Estimates from a network trained on simulations for possibly hypothetical materials (not simulated directly):

Pd(110)/single-layer TiS₃ contact by ML-r2SCAN+rVV10 with HSE06 band edges (remark: this method failed a lab check) -> electron barrier 0.35 eV
a-SnAsSe (atomic ratio Sn:As:Se = 12:13:75) by ML-r2SCAN+D3 (remark: a learned potential made the glass) -> estimated gap without tail states 1.44 eV
film of Ni₂Ga₃ on InGaAs₂(001) by ML-r2SCAN with HSE06 band edges (remark: this method failed a lab check) -> electron barrier -0.02 eV
La₄Y₄O₁₁F₂ (space group P2₁/c, No. 14) by ML-r2SCAN -> bulk modulus 124 GPa
YAg₂ScSe₄(100) surface (space group P2/m, No. 10) by ML-r2SCAN -> ionization energy 5.42 eV
ZnGaON (space group Pca2₁, No. 29) by ML-r2SCAN (remark: without LO-TO splitting) -> top optical phonon 695 cm-1
SrNiPt2O6 (space group P-31m), (0001) surface by ML-r2SCAN -> ionization energy 2.31 eV
crystalline MoTaN₂/a-Al₂O₃ gate stack by ML-r2SCAN (remark: a learned potential made the glass) -> unrelaxed work of separation 1.25 J/m²
InAs0.75P0.25/Al0.0625Ga0.9375As on In0.32Ga0.68As(110) by ML-HSE06+SOC (remark: this method failed a lab check) -> electron barrier from the first layer into the second 0.18 eV
GdTaO₄(001) [P2/c]/SrS(100) [Fm-3m] junction by ML-r2SCAN+rVV10 (remark: this method failed a lab check) -> work of separation 0.72 J/m²
bismuth triborate (space group P2₁/c, No. 14) by an ML model of an optimally tuned hybrid with spin-orbit coupling -> estimated band gap 5.46 eV
P21/m TaSe3(001) on Pm-3m Cu3Au(110) by ML-r2SCAN+rVV10 (remark: this method failed a lab check) -> work of separation 1.40 J/m²
a-Si–Y–Sr–O (17 at.% Si, 11.6 at.% Y, 10 at.% Sr and 61.4 at.% O) by ML-r2SCAN with HSE06's shift (remark: a learned potential made the glass; this method failed a lab check) -> estimated Tauc gap 6.07 eV
YErScSiSn (space group P3m1, No. 156) by ML-r2SCAN (remark: 4f levels left out) -> estimated band gap 0.00 eV
Ba2CuS3 (space group Cmcm) by ML-r2SCAN -> energy of formation -1.66 eV/atom
amorphous SiO2/HfO2 with an oxide layer of 50% Gd and 50% Dy by ML-r2SCAN (remark: a learned potential made the glass; this method failed a lab check; the HfO2 is largely crystalline) -> threshold shift -0.414 V